Machine-learning estimates, not calculations

With surrogate r2SCAN+rVV10, we obtain for the Cu(111)/SiSe2(010) interface (remark: this method failed a lab check: work of separation) an ideal work of separation (W_sep) of 0.5 J/m^2. With surrogate r2SCAN+rVV10, we obtain for the FeS2(100)/TbN(100) interface an ideal work of separation (W_sep) of 1.1 J/m^2.